Neural-network predictions for possibly hypothetical materials:

ML-r²SCAN+rVV10 and r²SCAN gives Rb2LiGaTe4 (I-4) a stabilisation energy of the electron polaron of 28 meV.
ML-r²SCAN+rVV10 and r²SCAN predicts that orthorhombic ZnGeAsP (I2$_1$2$_1$2$_1$) has a stabilisation energy of the electron polaron of 4 meV.
ML-r²SCAN+rVV10 and r²SCAN gives monoclinic Zn$_3$AlSb$_3$ (C2) a stabilisation energy of the electron polaron of 6 meV.
ML-DFT-r2SCAN predicts that monoclinic YN$_5$ (P2$_1$/m) has a stabilisation energy of the electron polaron of 136 meV.